Properties predicted by machine learning for materials that may not exist (not simulated directly):

At the ML-r²SCAN level, HgHfS3 (Pnma, #62) shows a ZPE of 33.8 meV per atom.
According to ML-r²SCAN+U, Ac3CuSi2O9 (P-3m1) has a saturation magnetization of 0.001 T.
At the ML-r²SCAN level, Sr5ZnY6S15 (Ama2, #40) shows a c-axis hole mass m_h,c of 1.90 m_0.
At the ML-r²SCAN level, MgMnAgCu6 (P-31c, #163) shows a charge-current spin polarization P_j of 38 %.